Estimated by a model fitted to DFT

LaRh2 (100) [Fd-3m] covered by DyH2 (110) [Fm-3m] was studied in estimated r2SCAN+rVV10, where its work of separation per unit area equals 2.44 J/m2.
Within estimated r2SCAN+rVV10, P63/mmc Ti2InN(0001) on R-3m Ba2PCl(0001) (remark: this method failed a lab check: work of separation) is found to have a work of separation per unit area of 1.02 J/m2.
Pm-3n V3Sb(100) on Fm-3m Rb2TeCl6(110) was studied in estimated r2SCAN+rVV10 (remark: this method failed a lab check: work of separation), where its work of separation per unit area equals 1.3 J/m2.
Within estimated r2SCAN+rVV10, BaMg2Bi2 (10-11) [P-3m1] covered by In (101) [I4/mmm] (remark: this method failed a lab check: work of separation) is found to have a work of separation per unit area of 0.66 J/m2.
Within estimated r2SCAN+rVV10, FeGa3 (101) [P4_2/mnm] covered by Zn2SnO4 (010) [Imma] [spinel (110)] is found to have a work of separation per unit area of 2.9 J/m2.
Fm-3m LaMg3(100) on P63/mcm Hf5Ge3(10-10) was studied in estimated r2SCAN+rVV10, where its work of separation per unit area equals 2.35 J/m2.
Within estimated r2SCAN+rVV10, LaZn (110) [Pm-3m] covered by Mo3Te4 (10-11) [R-3] is found to have a work of separation per unit area of 1.71 J/m2.
FeAs2 (010) [Pnnm] covered by HoTe (100) [Fm-3m] was studied in estimated r2SCAN+rVV10 (remark: this method failed a lab check: work of separation), where its work of separation per unit area equals 1.14 J/m2.
Within estimated r2SCAN+rVV10, ZnGa2O4 (100) [Fd-3m] covered by KGa3 (112) [I-4m2] is found to have a work of separation per unit area of 1.52 J/m2.
NaF (100) [Fm-3m] covered by RbIO3 (11-20) [R3m] was studied in estimated r2SCAN+rVV10, where its work of separation per unit area equals 0.34 J/m2.
Within estimated r2SCAN+rVV10, CuSe2 (101) [Pnnm] covered by LuS (100) [Fm-3m] is found to have a work of separation per unit area of 2.31 J/m2.
F-43m YPtSb(100) on Cmcm InBr(010) was studied in estimated r2SCAN+rVV10, where its work of separation per unit area equals 0.88 J/m2.
Within estimated r2SCAN+rVV10, NbRu (111) [P4/mmm] covered by Pt2Ge (10-11) [P-62m] is found to have a work of separation per unit area of 4.32 J/m2.
MnAs (10-10) [P6_3/mmc] covered by Pd5B2 (100) [C2/c] was studied in estimated r2SCAN+rVV10, where its work of separation per unit area equals 2.13 J/m2.
Pd3Te2 (010) [Cmcm] covered by Ta4AlC3 (0001) [P6_3/mmc] was studied in estimated r2SCAN+rVV10, where its work of separation per unit area equals 3.29 J/m2.
Within estimated r2SCAN+rVV10, Fm-3m NbN(100) on Fm-3m ErAs(100) is found to have a work of separation per unit area of 1.5 J/m2.
VB (010) [Cmcm] covered by Hf3Si2 (110) [P4/mbm] was studied in estimated r2SCAN+rVV10, where its work of separation per unit area equals 5.13 J/m2.
Within estimated r2SCAN+rVV10, Ca2Ta2O7 (100) [Fd-3m] covered by NdSb (100) [Fm-3m] (remark: this method failed a lab check: work of separation) is found to have a work of separation per unit area of 1.02 J/m2.
Within estimated r2SCAN+rVV10, V (110) [Im-3m] covered by ScSi (001) [Cmcm] is found to have a work of separation per unit area of 3.51 J/m2.
I4/m Ti5Te4(110) on I41/amd Sn(110) was studied in estimated r2SCAN+rVV10, where its work of separation per unit area equals 0.8 J/m2.
Ni3Se2 (11-20) [R32] covered by Mo3Ge (100) [Pm-3n] was studied in estimated r2SCAN+rVV10, where its work of separation per unit area equals 4.46 J/m2.
Within estimated r2SCAN+rVV10, Y (0001) in contact with Ti2N (110) (remark: this method has passed no lab check, and failed one on pairs that react) is found to have an interface separation energy of 2.59 J/m2.
Cu3TaTe4 (110) [P-43m] covered by RbHoSe2 (10-14) [R-3m] was studied in estimated r2SCAN+rVV10, where its work of separation per unit area equals 0.5 J/m2.
P6/mmm YCu5(0001) on Cmcm CsCuO(010) was studied in estimated r2SCAN+rVV10 (remark: this method failed a lab check: work of separation), where its work of separation per unit area equals 0.47 J/m2.